Approximate values from a learned model for possibly hypothetical materials (not calculations).

ML-r2SCAN+rVV10 gives Ti2CN4 [C2/m] a mean electron effective mass of 1.19 m_e.